Neural-network predictions (not simulated directly):

Hf5Sn2Ge3Pt5 in Ama2 by ML-HSE06 hybrid DFT -> estimated band-gap energy 0.20 eV